Properties predicted by machine learning for possibly hypothetical materials

Formula; Symmetry; System; Theory; Surface formation energy [J m-2]
Ta4Tc4Fe9Os3Ge4; R3; (3-2-12) surface; ML-r2SCAN+rVV10; 2.88